Values estimated by a neural network.

CaAu2Si2 in I4/mmm, Si and Au on each other's sites, charge: 0 by ML-DFT-r2SCAN => antisite pair formation energy (nearby sites) 0.77 eV
CaBi$_{2}$F$_{8}$ in C2/m, no. 12, paired Ca-on-Bi and Bi-on-Ca antisites, charge: 0 by ML-r2SCAN+rVV10 => antisite pair formation energy (nearby sites) 0.54 eV
Sc2SnSrN4 in Pmn21, Sr and Sn on each other's sites, charge: 0 by ML-DFT-r2SCAN => antisite pair formation energy (nearby sites) 2.67 eV
FeRuRhSi in F-43m, Rh and Ru on each other's sites, charge: 0 by ML-DFT-r2SCAN => antisite pair formation energy (nearby sites) -0.12 eV
Mg$_{2}$Si$_{3}$C in Fm$\bar{3}$m, no. 225, paired Si-on-Mg and Mg-on-Si antisites, charge: 0 by ML-DFT-r2SCAN => antisite pair formation energy (nearby sites) 1.81 eV
magnesium metastannate in I4/mcm, no. 140, paired Mg-on-Sn and Sn-on-Mg antisites, charge: 0 by ML-DFT-r2SCAN => antisite pair formation energy (nearby sites) 0.68 eV
CdSn$_{2}$O$_{2}$Br$_{2}$ in C2/m, no. 12, paired Br-on-Cd and Cd-on-Br antisites, charge: 0 by ML-DFT-r2SCAN => antisite pair formation energy (nearby sites) 3.43 eV
Sr$_{2}$EuTiO$_{5}$ in Ima2, no. 46, paired Ti-on-Eu and Eu-on-Ti antisites, charge: 0 by ML-DFT-r2SCAN => antisite pair formation energy (nearby sites) 2.90 eV
Ba$_{2}$Sr$_{13}$ in P$\bar{1}$, no. 2, paired Ba-on-Sr and Sr-on-Ba antisites, charge: 0 by ML-DFT-r2SCAN => antisite pair formation energy (nearby sites) -0.15 eV
Ca$_{4}$YIr in I4/m, no. 87, paired Y-on-Ir and Ir-on-Y antisites, charge: 0 by ML-DFT-r2SCAN => antisite pair formation energy (nearby sites) 2.42 eV
Ba$_{2}$RuAuN in P4/mmm, no. 123, paired Ba-on-Au and Au-on-Ba antisites, charge: 0 by ML-DFT-r2SCAN => antisite pair formation energy (nearby sites) 3.67 eV
Tb3InC in Pm-3m, In and Tb on each other's sites, charge: 0 by ML-DFT-r2SCAN => antisite pair formation energy (nearby sites) 5.32 eV